To the reader: each result here is what a machine-learned model estimates the named functional would give, not a calculation or measurement. Some random noise has been added.

When a vacancy on the In sublattice as a nearest neighbour of Na occupying one In site in In0.5Ga0.5As, with In and Ga in alternate (001) planes (the real alloy is mostly random) is treated with surrogate HSE06, the neutral-state binding energy is 1.40 eV.
Question: For Co at an interstitial site adjacent to a single W atom replacing Si in 3C-SiC, what is the pair binding energy (energy of the isolated neutral defects minus that of the neutral pair) in surrogate HSE06? Answer: 2.6 eV.
Turning to an interstitial Co atom directly beside substitutional Ga on the Al site in θ-Al2O3, the surrogate HSE06 association energy (energy released on pairing, with all species neutral) amounts to 1.25 eV.
The surrogate HSE06 functional places the defect binding energy (pair and separate parts all uncharged, positive means bound) for SnO2 (P42/mnm) containing one Au atom in place of a host Sn atom and the Mn_Sn substitutional defect as nearest neighbours at about 0.8 eV.
Surrogate HSE06 neutral-pair binding energy for Pd at an interstitial site taken up by a vacancy on the Al sublattice in AlAs (F-43m): 3.5 eV.
What does surrogate HSE06 give for the association energy (energy released on pairing, with all species neutral) of tetragonal SrTiO3 containing the vanadium interstitial and C at a site normally held by Ti as nearest neighbours? 3.6 eV.
For reference, the surrogate HSE06 pair binding energy for Zr occupying one Si site as a nearest neighbour of one As atom in place of a host C atom in 4H-SiC (remark: all defects neutral) is about -0.55 eV.
Going by surrogate HSE06, the binding energy (drop in energy from two distant neutral defects to one neutral pair) for the nearest-neighbour pair of an interstitial Co atom and the Mo interstitial in MoS2 (P63/mmc) should be about 1.0 eV.
As for Sc on the Al sublattice with a single Se atom replacing O as its nearest neighbour in Al2O3 (C2/m), the pair binding energy (energy of the isolated neutral defects minus that of the neutral pair) with surrogate HSE06 comes out at 0.2 eV.
The predicted neutral-state binding energy for a single P atom replacing O with one F atom in place of a host O atom as its nearest neighbour in bixbyite Y2O3, using surrogate HSE06, is 3.5 eV.
Method: surrogate HSE06; property: pair binding energy; structure: Te on the Se sublattice immediately neighbouring the Cl interstitial in bulk 2H-WSe2 (remark: all defects neutral); value: 0.5 eV.
Turning to a single Cu interstitial in the first coordination shell of interstitial vanadium in SrTiO3, the surrogate HSE06 binding energy (drop in energy from two distant neutral defects to one neutral pair) amounts to about 0.9 eV.
With surrogate HSE06, the neutral-state binding energy for an extra Co atom between lattice sites and Si on the W sublattice in adjacent positions in the bulk 2H-WSe2 lattice is 2.69 eV.
Based on surrogate HSE06, the defect-pair binding energy for one F atom in an interstitial position with Sb on the O sublattice as its nearest neighbour in CeO2 (Fm-3m) (remark: all defects neutral) is estimated at 2.7 eV.
